Neither calculated nor measured, every value below is a machine-learned model's estimate of what the named method would find. Some random noise has been added.

Applied to indium-site aluminum neighboring an oxygen vacancy defect in InGaZnO4 (P2/m, compositionally ordered alloy), surrogate HSE06 gives the pair binding energy (positive means attraction) for neutral defects as about -0.1 eV.
Based on surrogate HSE06, the binding energy of the complex (positive if bound) for neutral defects for the iron-barium pair (Fe<sub>i</sub>–Ba<sub>Al</sub>) in alpha-aluminium oxide (R-3c, rhombohedral) is estimated at 6.6 eV.
Surrogate HSE06 | a defect pair in 1L-WSe2 with an added silver atom on top of the layer next to hydrogen substituting for Se (remark: all defects neutral) | pair binding energy | 2.0 eV
The short answer is that the surrogate HSE06 Eb (neutral defects, positive means attraction) for Co on Ga's site next to interstitial S in wurtzite GaN (P63mc) is 2.4 eV.
The predicted binding energy (drop in energy from two distant neutral defects to one neutral pair) for the nearest-neighbour configuration of tellurium at a site normally held by Se and an adsorbed nitrogen atom in 1L-MoSe2, using surrogate HSE06, is 0.3 eV.
